Machine-learning estimates, not calculations

With estimated r2SCAN+rVV10, we obtain for ScSb(100) on top of Ca3WO6(001) (remark: this method failed a lab check: work of separation) a separation work of 1.1 J m-2.

Calculations on HfMo2(111) on top of Ti2AlC(0001) with estimated r2SCAN+rVV10 yield a separation work of 5.5 J m-2.

With estimated r2SCAN+rVV10, we obtain for Immm Ti3B4(001) on P4/mbm Hf3Ge2(111) a separation work of 3.4 J m-2.

With estimated r2SCAN+rVV10, we obtain for Pm-3m FeRh(110) on P63/mmc Sr(10-11) a separation work of 2.1 J m-2.

With estimated r2SCAN+rVV10, we obtain for Nb2GaC(0001) on top of PbI2(0001) [4H polytype] (remark: this method failed a lab check: work of separation) a separation work of 1.1 J m-2.

With estimated r2SCAN+rVV10, we obtain for Mo2C(101) on top of HfS2(0001) (remark: this method failed a lab check: work of separation) a separation work of 1.7 J m-2.

Calculations on Imm2 Cu2SnTe3(010) on P63/mmc Be(0001) with estimated r2SCAN+rVV10 yield a separation work of 0.9 J m-2.

Calculations on Re(0001) in contact with LiCl(001) with estimated r2SCAN+rVV10 (remark: this method failed a lab check: a work of adhesion's change between two substrates) yield an ideal work of separation (W_sep) of 0.3 J m-2.

With estimated r2SCAN+rVV10, we obtain for Fm-3m Th(100) on Fm-3m Cs2TeBr6(100) (remark: this method failed a lab check: work of separation) a separation work of 0.4 J m-2.

With estimated r2SCAN+rVV10, we obtain for P4/mmm FePt(101) on I4/mmm Ba2ZnN2(110) (remark: this method failed a lab check: work of separation) a separation work of 1.8 J m-2.

Calculations on Cu3Au(111) in contact with IrSi(011) with estimated r2SCAN+rVV10 (remark: this method has passed no lab check, and failed one on pairs that react) yield an ideal work of separation (W_sep) of 2.9 J m-2.

Calculations on AgCuS(010) on top of InGaAs2(100) [zincblende (110)] with estimated r2SCAN+rVV10 yield a separation work of 0.7 J m-2.

With estimated r2SCAN+rVV10, we obtain for Hf(0001) on top of Ag2F(01-11) a separation work of 3.8 J m-2.

Calculations on P6/mmm LaGa2(0001) on I4/mmm In(101) with estimated r2SCAN+rVV10 yield a separation work of 2 J m-2.

With estimated r2SCAN+rVV10, we obtain for P63/mmc Ti(10-10) on Pnnm OsSb2(010) (remark: this method failed a lab check: work of separation) a separation work of 3.3 J m-2.

Calculations on P63/mmc Zr2InN(0001) on P63/mmc Ru(0001) with estimated r2SCAN+rVV10 yield a separation work of 5.2 J m-2.

Calculations on YGe(010) on top of IrO2(100) with estimated r2SCAN+rVV10 yield a separation work of 4.2 J m-2.

With estimated r2SCAN+rVV10, we obtain for IrO2(100) on top of PtTe(0001) a separation work of 0.8 J m-2.

Calculations on Ta(100) on top of TiSi2(021) [Cmcm] with estimated r2SCAN+rVV10 yield a separation work of 4.3 J m-2.

Calculations on InSe(0001) [P63/mmc] on top of Ba2ZnSb2(110) with estimated r2SCAN+rVV10 yield a separation work of 0.4 J m-2.

With estimated r2SCAN+rVV10, we obtain for NbB2(0001) on top of InSe(0001) [P-6m2] (remark: this method failed a lab check: work of separation) a separation work of 2 J m-2.

With estimated r2SCAN+rVV10, we obtain for Fd-3m LaRu2(111) on Fm-3m LaSb(100) a separation work of 1.5 J m-2.

With estimated r2SCAN+rVV10, we obtain for I4/mcm CoSn2(100) on Immm Nb3B4(001) a separation work of 2.9 J m-2.

Calculations on P63/m Nb3Se4(10-10) on P3121 GeO2(01-11) with estimated r2SCAN+rVV10 (remark: this method failed a lab check: work of separation) yield a separation work of 1.9 J m-2.